Approximate values from a learned model for real and hypothetical materials.

| Crystal | Theory | Remark | Tensile modulus [GPa] |
|---|---|---|---|
| Co0.8Hf0.11Mo0.09 metallic glass | ML-DFT (r2SCAN) | a learned potential made the glass; the modulus is about 15% above a fully relaxed glass's | 154 |
| amorphous Cr93Al7 oxynitride with 25% N | ML-r2SCAN+rVV10 | a learned potential made the glass | 112 |
| amorphous silicon magnesium oxynitride (Mg/(Si+Mg) = 0.15, N/(N+O) = 0.58) | ML-r2SCAN+rVV10 | a learned potential made the glass | 173 |
| a-Ge0.18Si0.18Sb0.06Se0.58 | ML-r2SCAN+rVV10 | a learned potential made the glass | 18.8 |
| a-W0.55Te0.45O2.55 | ML-r2SCAN+rVV10 | a learned potential made the glass | 44.3 |
| amorphous Ti71Co29 oxide | ML-r2SCAN+rVV10 | a learned potential made the glass | 119 |
| Co0.57Fe0.04B0.39 metallic glass | ML-DFT (r2SCAN) | a learned potential made the glass; the modulus is about 15% above a fully relaxed glass's | 223 |
| a-Te0.66Zn0.24Hf0.1O1.76 | ML-r2SCAN+rVV10 | a learned potential made the glass | 52.7 |
| a-Ti0.76Pb0.24O1.76 | ML-r2SCAN+rVV10 | a learned potential made the glass | 84 |
| amorphous Hf34Ta33La19Te14 oxide | ML-r2SCAN+rVV10 | a learned potential made the glass | 93 |
| a-B0.52Zn0.48O1.26 | ML-r2SCAN+rVV10 | a learned potential made the glass | 68 |
| Co0.41Fe0.34B0.25 metallic glass | ML-DFT (r2SCAN) | a learned potential made the glass; the modulus is about 15% above a fully relaxed glass's | 192 |
| a-Y0.51Ba0.4Hf0.09O1.34 | ML-r2SCAN+rVV10 | a learned potential made the glass | 67 |
| a-Zr0.54Bi0.38Si0.08O1.81 | ML-r2SCAN+rVV10 | a learned potential made the glass | 85 |
| amorphous Hf43La25Bi23Sc9 oxide | ML-r2SCAN+rVV10 | a learned potential made the glass | 92 |
| a-Nb0.38H0.62 (mass density 1.698 g cm⁻³) | ML-r2SCAN+rVV10 | a learned potential made the glass | 111 |
| amorphous Sr88Cu12 | ML-DFT (r2SCAN) | a learned potential made the glass; the modulus is about 15% above a fully relaxed glass's | 16.5 |
| a-Nb0.66Ti0.26B0.08O2.29 | ML-r2SCAN+rVV10 | a learned potential made the glass | 76 |
| a-Si0.72Al0.16Zr0.12O1.92 | ML-r2SCAN+rVV10 | a learned potential made the glass | 72 |
| Co0.48Fe0.4Zr0.12 metallic glass | ML-DFT (r2SCAN) | a learned potential made the glass; the modulus is about 15% above a fully relaxed glass's | 142 |
| Ti0.42Ca0.39W0.1Mo0.09 metallic glass | ML-DFT (r2SCAN) | a learned potential made the glass; the modulus is about 15% above a fully relaxed glass's | 35.5 |
| a-B0.55S0.45 | ML-r2SCAN+rVV10 | a learned potential made the glass | 67 |
| amorphous Ni78La22 oxide | ML-r2SCAN+rVV10 | a learned potential made the glass | 89 |
| a-Hf0.38Te0.15Se0.47 | ML-r2SCAN+rVV10 | a learned potential made the glass | 53 |